A fitted model's guesses for real and hypothetical materials (not simulated directly):

When Hf5Al5Co12Ni18 (P42/mcm) is calculated with ML-r²SCAN, the log moment slope with log volume is 1.02.

When Ba6IrAg (R-3) is calculated with ML-r²SCAN, the log moment slope with log volume is -0.30.

We ran ML-r²SCAN on Y6Co8Si21N3 (R3m) and found that its log moment slope with log volume is 4.42.

When Sr3Cu11 (Immm) is calculated with ML-r²SCAN, the log moment slope with log volume is 0.33.

We ran ML-r²SCAN on GdO (Pm-3m) and found that its log moment slope with log volume is 0.10.

We ran ML-r²SCAN+U on Fe8Ni3Te3P6O31 (P1) and found that its log moment slope with log volume is 0.06.

When MnIn3Cu2O8 (C2) is calculated with ML-r²SCAN+U, the log moment slope with log volume is 0.28.

When BiVO(PO4) (P-1) is calculated with ML-r²SCAN+U, the log moment slope with log volume is 0.06.

We ran ML-r²SCAN on Eu2GeB2O8 (Pbcn) and found that its log moment slope with log volume is 0.14.

When Cr2Pd9Ga (P4/mmm) is calculated with ML-r²SCAN, the log moment slope with log volume is 0.63.

We ran ML-r²SCAN on pyrochlore Nd2Ru2O7 (remark: 4f moments left out) and found that its log moment slope with log volume is 0.37.

We ran ML-r²SCAN+U on Ta2CrMo2Se8O4 (P2) and found that its log moment slope with log volume is 0.27.